# Surrogate-model predictions for known or invented materials (not first-principles results)

ML-r2SCAN+rVV10 run on AlGa2Bi3Se9 in Cmc21, no. 36 finished: hole effective mass mh* = 1.4 m0
ML-DFT-r2SCAN run on Pb(SH)Cl in P4mm finished: hole effective mass mh* = 0.6 m0
ML-DFT-r2SCAN run on K2NaTl3ReO8 in C2 finished: hole effective mass mh* = 2.5 m0
ML-DFT-r2SCAN run on YLa3O6 in Ia-3 finished: hole effective mass mh* = 3.1 m0
ML-r2SCAN+U+rVV10 run on YScCl2F4 in R-3, no. 148 finished: hole effective mass mh* = 4 m0
ML-HSE06 with spin-orbit coupling where it matters, averaged at 300 K, over all directions run on Na2TiO3 in Cmce, no. 64 finished: avg. mh* at the HSE06 level = 4 m0
ML-r2SCAN+U run on Ni2(PO4)(OH) in Pnnm, no. 58 finished: hole effective mass mh* = 5 m0
ML-r2SCAN+rVV10 run on BaSn4S5 in Immm, no. 71 finished: hole effective mass mh* = 0.18 m0
ML-r2SCAN+rVV10 run on K2In2B2S9 in R-3m, no. 166 finished: hole effective mass mh* = 2.0 m0
ML-DFT-r2SCAN run on Sr2Pd(OH)8 in P21/c finished: hole effective mass mh* = 11 m0
ML-r2SCAN+rVV10 run on CrPa6Br12 in R-3, no. 148 finished: hole effective mass mh* = 8 m0
ML-DFT-r2SCAN run on Pb2HfO4 in P42/mbc, no. 135 finished: hole effective mass mh* = 1.6 m0
ML-r2SCAN+rVV10 run on C10H8IN3NiO in C2/m finished: hole effective mass mh* = 5 m0
ML-r2SCAN+rVV10 run on Nb4CuAgP2S20 in Cmcm, no. 63 finished: hole effective mass mh* = 3 m0
ML-r2SCAN+U run on Rb2Te3O7 in P-1 finished: hole effective mass mh* = 6 m0
ML-DFT-r2SCAN run on RbKNbF6 in P-31c, no. 163 finished: hole effective mass mh* = 38 m0
ML-r2SCAN+rVV10 run on FrGeAt3 in R3m finished: hole effective mass mh* = 0.16 m0
ML-r2SCAN+rVV10 run on Cu6Hg3Ge14Te12S14 in P3 finished: hole effective mass mh* = 0.9 m0
ML-r2SCAN+U+rVV10 run on C12H24Mg2N6NiO24 in P-1, no. 2 finished: hole effective mass mh* = 12 m0
ML-DFT-r2SCAN run on Dy2CF2 in P-3m1, no. 164 finished: hole effective mass mh* = 2.6 m0
ML-r2SCAN+rVV10, without spin-orbit coupling, averaged at 300 K, over all directions run on Li2YBiTe in P-3m1, no. 164 finished: average effective mass of holes = 0.32 m0
ML-DFT-r2SCAN run on Be2SiGeBi2B2O12 in P1, no. 1 finished: hole effective mass mh* = 2.4 m0
ML-DFT-r2SCAN run on CaHg2Pb3Se3O11 in C2 finished: hole effective mass mh* = 2.9 m0
ML-r2SCAN+U run on Ag2NiCoF7 in P-1, no. 2 finished: hole effective mass mh* = 10 m0
ML-r2SCAN+rVV10 run on Na2AuBr5 in I4mm, no. 107 finished: hole effective mass mh* = 1.3 m0
ML-r2SCAN+rVV10 run on N8H6O5Pb in P21/c, no. 14 finished: hole effective mass mh* = 6 m0
ML-r2SCAN+rVV10 run on BaAl2(CaO3)2(OH)4·3H2O in P-1, no. 2 finished: hole effective mass mh* = 10 m0
ML-r2SCAN+rVV10, averaged at 300 K run on BaCdGa5Sb5S5 in P1, no. 1 finished: average effective mass of holes = 0.6 m0
ML-r2SCAN+rVV10 run on C28H24Hg2N6O12 in P-1, no. 2 finished: hole effective mass mh* = 12 m0
ML-DFT-r2SCAN run on BaGa2GeTe5 in I-4, no. 82 finished: hole effective mass mh* = 0.6 m0
ML-r2SCAN+rVV10 run on Cs2LiSrBr5 in Cmc21, no. 36 finished: hole effective mass mh* = 5 m0
ML-r2SCAN+U run on In2FeCoBi4O12 in P21/c, no. 14 finished: hole effective mass mh* = 2.6 m0